Estimates, from a fitted model

# ML-estimated band gap [eV]; ML-estimated Debye temperature [kelvin]; ML-estimated highest optical phonon frequency [wavenumbers]
KFeTe2 is 0.53 158 240
Rb2TiAs4O13 is 3.47 376 980
ScAg(WO4)2 is 3.26 332 920
TiMn0.18Pt0.82N2 is 0.78 442 680
LiSe2O6 is 4.41 310 970
NaNi3P3O11 is 4.41 599 1200
Pt0.97S1.9Se0.1 is 0.90 250 350
Ca2CdSeO6 is 3.90 428 790
In4Tl2.1Bi0.9S10 is 1.72 208 350
Al0.9In0.1As0.56Sb0.44 is 1.59 317 370
Rb2Cd3Ge2S8 is 2.94 205 420
Ca0.2Ba0.8I2 is 4.98 133 130
RbNaPS3 is 3.54 215 590
Ag2HgGe0.9Si0.1S4 is 1.87 205 460
Tl3SbSe3 is 1.26 107 200
I4/m Ca2ZnSO6 is 5.72 450 1100
Bi4Mo4O11 is 0.57 307 660
As0.85P0.15 is 0.37 243 350
Rb2Sn3I8 is 2.18 112 130
RuBiS (P21/c, No. 14) is 0.55 325 380
Bi0.7BrOSb0.3 is 2.52 168 510
Rb4Sn0.95Ge0.05S4 is 2.88 160 350
K7PrV2O7 is 1.80 305 660
Ba1.8Cd0.2SiS4 is 3.67 237 570